# Neural-network predictions for materials that may not exist (not first-principles results)

crystal, theory, remark, dens. [g/cm³]
melt-quenched amorphous Fe0.58Si0.34B0.08, ML-DFT-r2SCAN, a learned potential made the glass, 6.31
"melt-quenched amorphous magnesium silicon oxynitride (Si/(Mg+Si) = 0.15, N/(N+O) = 0.47)", ML-r²SCAN+rVV10, a learned potential made the glass, 2.86
melt-quenched amorphous Sn0.1Ge0.07Si0.3As0.53, ML-r²SCAN+rVV10, a learned potential made the glass, 4.57
"melt-quenched amorphous hafnium magnesium germanium oxynitride (Mg/(Hf+Mg+Ge) = 0.16, Ge/(Hf+Mg+Ge) = 0.11, N/(N+O) = 0.35)", ML-r²SCAN+rVV10, a learned potential made the glass, 8.60
amorphous Ti55Si22Y14Sr9 oxide, ML-r²SCAN+rVV10, a learned potential made the glass, 3.83
melt-quenched amorphous La0.68Ta0.26Zr0.06O1.79, ML-r²SCAN+rVV10, a learned potential made the glass, 6.81
melt-quenched amorphous Ta0.4Hf0.34La0.17Nb0.09O2.16, ML-r²SCAN+rVV10, a learned potential made the glass, 7.75
melt-quenched amorphous Pb0.14As0.54S0.32, ML-r²SCAN+rVV10, a learned potential made the glass, 4.69
melt-quenched amorphous Nb0.76Si0.24O2.38, ML-r²SCAN+rVV10, a learned potential made the glass, 3.67
melt-quenched amorphous Ta0.69Ba0.25Nb0.06O2.125, ML-r²SCAN+rVV10, a learned potential made the glass, 6.94
amorphous Ge60Ga14S14Te12, ML-r²SCAN+rVV10, a learned potential made the glass, 4.96
amorphous As27Ge16Sn13Te44, ML-r²SCAN+rVV10, a learned potential made the glass, 5.53